Machine-learning estimates, not calculations

When interstitial nitrogen (N_i) diffusion in zinc-blende GaP (F-43m) (1- charge state) is calculated with ML-predicted HSE06, the migration barrier is 1.59 eV. We ran ML-estimated r2SCAN on S migration by the interstitial mechanism in CaF2 (Fm-3m) (fluorite-type, charge +2) and found that its migration barrier is 1.24 eV. When P migration by the interstitial mechanism in Ge (Fd-3m) (diamond-cubic, charge +1) is calculated with ML-estimated r2SCAN, the migration barrier is 0.44 eV. We ran estimated r2SCAN on interstitial lanthanum (La_i) diffusion in hexagonal BN (P63/mmc) (3+ charge state) and found that its migration barrier is 0.81 eV. When vacancy-mediated manganese diffusion on the silicon sublattice in 4H-SiC (P63mc) (2- charge state) is calculated with ML-r2SCAN, the migration barrier is 3.38 eV. When interstitial titanium (Ti_i) diffusion in wurtzite GaN (P63mc) (4+ charge state) is calculated with ML-predicted HSE06, the migration barrier is 1.83 eV. We ran surrogate r2SCAN on Mn migration by the interstitial mechanism in ZrO2 (P42/nmc) (tetragonal, charge +2) and found that its migration barrier is 2.12 eV. We ran surrogate r2SCAN on Br migration by the vacancy mechanism in C (Fd-3m) (diamond-cubic, on C's site, paired with a vacancy of C, charge +1) and found that its migration barrier is 9.53 eV. We ran ML-estimated r2SCAN on interstitial zirconium (Zr_i) diffusion in zinc-blende GaAs (F-43m) (4+ charge state) and found that its migration barrier is 2.28 eV. When C migration by the interstitial mechanism in Si2N2O (Cmc21) (orthorhombic, charge +4) is calculated with ML-estimated r2SCAN, the migration barrier is 1.75 eV. We ran estimated r2SCAN on W migration by the interstitial mechanism in Ga2O3 (C2/m) (β-phase, charge +2) and found that its migration barrier is 1.28 eV. We ran ML-estimated HSE06 on interstitial sulfur (S_i) diffusion in wurtzite BeO (P63mc) (2- charge state) and found that its migration barrier is 2.17 eV. When Ru migration by the interstitial mechanism in ZnSe (F-43m) (zinc-blende, charge +3) is calculated with ML-predicted r2SCAN, the migration barrier is 1.03 eV. We ran ML-estimated r2SCAN on I migration by the interstitial mechanism in SiGe (F-43m) (ordered zinc-blende, charge +1) and found that its migration barrier is 1.8 eV. When interstitial copper (Cu_i) diffusion in tetragonal SnO (P4/nmm) (2+ charge state) is calculated with estimated r2SCAN, the migration barrier is 0.54 eV. When interstitial molybdenum (Mo_i) diffusion in θ-Al2O3 (C2/m) (1+ charge state) is calculated with estimated r2SCAN, the migration barrier is 0.61 eV.